# Estimates from a network trained on simulations for possibly hypothetical materials (not calculations)

Ga2GeO8Sr3 (space group P-3m1, #164); ML-r2SCAN; hole eff. mass (ab plane): 4 m_0
Co2Fe7PtRh28Zn21 (space group P-3, #147); ML-r2SCAN; DOS at the Fermi level (SOC included): 0.33 per eV per atom